Formula; Space group; System; Functional; Remark; (0/+1) CTL above the VBM [eV]
SSeSi; Cmmm, No. 65; P incorporated on the Si sublattice; ML-HSE06; further charges may be stable; 1.66